Machine-learning estimates, not calculations

Formula & Functional & Remark & Result \\
\hline
cubic HfW$_2$(100)/face-centered cubic Pt(111) & estimated r2SCAN+rVV10 & - & work of separation (WoS) 6.35 J/m² \\
orthorhombic Cu$_2$SnTe$_3$(010)/cubic CoSi(110) & estimated r2SCAN+rVV10 & - & work of separation (WoS) 1.5 J/m² \\
B2 ThTe(110)/orthorhombic MoO$_3$(100) & estimated r2SCAN+rVV10 & this method failed a lab check: work of separation & work of separation (WoS) 2.65 J/m² \\
cubic Ir(110)/orthorhombic SrHfO$_3$(001) & estimated r2SCAN+rVV10 & this method failed a lab check: work of separation & work of separation (WoS) 2.05 J/m² \\
orthorhombic KAs(001)/trigonal SnSe$_2$(0001) & estimated r2SCAN+rVV10 & - & work of separation (WoS) 0.59 J/m² \\
Pnnm OsSb2(010) on I41/amd HfSiO4(100) & estimated r2SCAN+rVV10 & - & work of separation (WoS) 0.65 J/m² \\
Rh(001) on SiO2(111) (α-cristobalite structure) & estimated r2SCAN+rVV10 & this method failed a lab check: a work of adhesion's change between two substrates & interfacial cleavage energy 1.03 J/m² \\
cubic Ca(100)/cubic LaTe(100) & estimated r2SCAN+rVV10 & - & work of separation (WoS) 0.73 J/m² \\